{"compound": "As4 Cu1 Ga2 Li3 S2 Se6", "space_group": "P-1, No. 2", "method": "ML-r2SCAN+rVV10", "mean lattice thermal conductivity with one isotope of each element at 300 K by the Boltzmann equation in r2SCAN [W/(m K)]": 1.75}
{"compound": "O5 Sn1 Zn4 (100)", "space_group": "Pbca, No. 61", "method": "ML-r2SCAN+U", "ionization potential [eV]": 5.58}
{"compound": "Na2Tm2B2TeO10", "space_group": "P21/c", "system": "neutral B vacancy, B-rich", "method": "ML-r2SCAN meta-GGA", "defect formation energy [eV]": 9.43}
{"compound": "NaGe3O4", "space_group": "Cmmm", "system": "(133) surface", "method": "ML-r2SCAN+rVV10", "surface energy [J/m²]": 0.36}
{"compound": "Cs1 Rb1 S2 Se1 Si1", "space_group": "C2/m, No. 12", "method": "ML-r2SCAN meta-GGA", "electronic permittivity": 3.36}
{"compound": "Bi1 Br6 Cs1 Mg1 (11-22)", "space_group": "P312, No. 149", "system": "from the bulk band edges", "method": "ML-r2SCAN+rVV10", "ionization potential [eV]": 6.87}
{"compound": "Ba1 O8 Se2 Sr1", "space_group": "Cm, No. 8", "method": "ML-r2SCAN meta-GGA", "electronic permittivity": 2.76}
{"compound": "Ba8 Ca1 N3 Zn2", "space_group": "Cm, No. 8", "method": "ML-r2SCAN+rVV10", "plasma frequency [eV]": 1.31}